Estimates, from a fitted model

For each compound: ML-estimated bulk modulus [GPa]; ML-estimated heat conductivity [W/(m K)]; ML-estimated point of fusion [K]; ML-estimated volume per atom [Å³]; ML-estimated polycrystalline shear modulus [GPa]
Na₂TiNiPdO₆ | 108 2.52 1447 11.19 55
NdRh₂O₂ | 167 13.7 1891 13.58 62
Se8Te | 16.6 1.10 550 27.4 11.7
ScTiGaO₅ | 162 5.1 1917 11.77 73
Ca₃Mn₆Ag₃IrF₂₅ | 81 1.54 1070 13.42 27.6
Cd₃Ga₆PbSe₁₃ | 38.9 1.26 1183 26.0 19.2
Nb₀.₉₂V₀.₀₈Co₀.₉₃ | 230 9.6 1696 14.11 79
La2Pt2S7 | 78 3.58 1559 21.2 33.2
DyErTe₃ | 49.1 0.88 1712 31.2 24.4
Nb2SnGe | 146 15.5 1699 18.46 69
Nd₂W₂O₇ | 165 3.29 2052 12.88 75
LiSi₂GeO₆ | 95 4.49 1438 11.11 60
CdK₂WO₅ | 55 1.69 1285 16.44 24.9
ErNi₂B₂Ga (I4/mmm) | 164 21.2 1628 12.12 82
Hf₀.₅Zr₀.₅N₀.₉₄ | 240 63 3402 11.86 163
Nd₄Sc₃O₁₀ (Cmce) | 168 3.05 2398 13.27 83
Ba0.53Sr0.47MnO3 | 118 2.39 1809 12.43 65
NF | 4.18 2.38 107 15.62 2.83
K₂FeN₂F | 36.2 2.88 903 17.71 17.3
ErAsO₄ | 144 9.2 1948 12.83 62
WS₀.₅Se₁.₅ | 54 27.9 1609 19.66 39.0
Cs₁.₉Na₀.₁O | 18.4 0.75 756 32.1 6.3
Cs₂MnNb₂O₆Cl₂ | 44.8 1.02 1263 19.52 22.3
Mg₂.₉₂Zn₀.₀₈Sb₂ (P-3m1) | 39.2 1.55 1217 26.2 15.6
Tb₂B₆Fe₃ | 168 10.9 1942 10.85 113
Pt(NiNb)₂ | 226 20.2 1707 14.29 93
CaFePF | 83 4.25 1555 15.18 46.7
Ti0.407V2.263Cr0.0984S0.2296O5 | 131 2.34 1627 12.06 54
Ca₀.₉₇Mn₀.₀₃O (Fm-3m) | 118 13.7 2717 13.86 78
NbFeS4 | 53 5.1 1362 18.50 30.6
AuPtSb (F-43m) | 148 12.4 1150 19.10 31.7
RbSe | 16.3 0.84 883 39.7 7.4